Estimates for ideal, clean interfaces

crystal; method; remark; work of separation [J/m²]
Pnma Pt2Ge3(001) on Pmmn Cu3Sn(001); surrogate r²SCAN+rVV10; -; 1.69
cubic NdB₆(111)/orthorhombic RuP₂(001); surrogate r²SCAN+rVV10; this method failed a lab check: work of separation; 2.18
L12 VIr₃(110)/orthorhombic Ca₃AsN(100); surrogate r²SCAN+rVV10; this method failed a lab check: work of separation; 2.63
Pnma Nb2C(100) on Pnma TlAgTe(100); surrogate r²SCAN+rVV10; this method failed a lab check: work of separation; 2.15
F-43m SiC(110) on Pm-3m Sr3BiN(110); surrogate r²SCAN+rVV10; -; 1.51
Fm-3m Th(100) on P213 OsSi(100); surrogate r²SCAN+rVV10; this method failed a lab check: work of separation; 4.06
hexagonal AuSn(101̄1)/tetragonal Hf₃Si₂(100); surrogate r²SCAN+rVV10; -; 2.75
Pm-3m NdCd(100) on P42/mnm RuO2(110); surrogate r²SCAN+rVV10; -; 5.15
Fm-3m CoSi2(111) on Fd-3m ScNi2(111); surrogate r²SCAN+rVV10; -; 3.97
tetragonal FePt(001)/cubic PdCu₃(100); surrogate r²SCAN+rVV10; -; 3.63
1T'-MoTe₂(001)/bcc Ra(100); surrogate r²SCAN+rVV10; -; 0.96
δ-Ni₂Si(101)/fcc Al(100); surrogate r²SCAN+rVV10; -; 3.27
B2 YAg(110)/α-AlAsO₄(011̄2); surrogate r²SCAN+rVV10; this method failed a lab check: work of separation; 2.72
tetragonal FeNi(101)/hexagonal TiB₂(101̄1); surrogate r²SCAN+rVV10; -; 4.5
In(101)–PbF₂(110) (fluorite structure) interface; surrogate r²SCAN+rVV10; this method failed a lab check: a work of adhesion's change between two substrates; 0.38
cubic FeNi₃(111)/cubic C(111); surrogate r²SCAN+rVV10; this method failed a lab check: work of separation; 5.05
Im-3m Li(100) on P4mm BaTiO3(100); surrogate r²SCAN+rVV10; this method failed a lab check: work of separation; 1.75
hexagonal Ti(0001)/cubic ScPtSb(110); surrogate r²SCAN+rVV10; this method failed a lab check: work of separation; 3.11
hexagonal Ti₂GaC(0001)/cubic BaO(100); surrogate r²SCAN+rVV10; this method failed a lab check: work of separation; 1.51
I4/mmm Ba2ZnN2(101) on Fm-3m ThO2(111); surrogate r²SCAN+rVV10; -; 0.36
cubic ScAl₃(111)/cubic ScSb(100); surrogate r²SCAN+rVV10; -; 1.46
tetragonal CoPt(100)/orthorhombic BaAg₂(011); surrogate r²SCAN+rVV10; -; 2.25
fcc Pd(100)/B2 TbMg(111); surrogate r²SCAN+rVV10; -; 4.1
hexagonal LaGa₂(101̄2)/chalcopyrite ZnSnSb₂(110); surrogate r²SCAN+rVV10; this method failed a lab check: work of separation; 1.67
fcc Pt(111)/orthorhombic ZnSb(010); surrogate r²SCAN+rVV10; this method failed a lab check: work of separation; 2.64
rhombohedral RbDyO₂(0001)/rhombohedral Ba₃Nb₂O₈(0001); surrogate r²SCAN+rVV10; -; 0.74
orthorhombic Pd₂B(110)/cubic PbTiO₃(110); surrogate r²SCAN+rVV10; this method failed a lab check: work of separation; 1.15
P-6m2 MoC(11-20) on P4mm PbTiO3(100); surrogate r²SCAN+rVV10; this method failed a lab check: work of separation; 2.18
tetragonal CoPt(101)/hexagonal NbSi₂(101̄1); surrogate r²SCAN+rVV10; -; 3.87
Pb(001)–ReB₂(101̄0) (rhenium diboride structure) interface; surrogate r²SCAN+rVV10; this method has passed no lab check, and failed one on pairs that react; 2.09
tetragonal CuGaTe₂(110)/cubic SnF₃(110); surrogate r²SCAN+rVV10; -; 0.41
cubic Ag₃PO₄(100)/tetragonal Pb₂ZrTiO₆(110) [perovskite (100)]; surrogate r²SCAN+rVV10; -; 1.47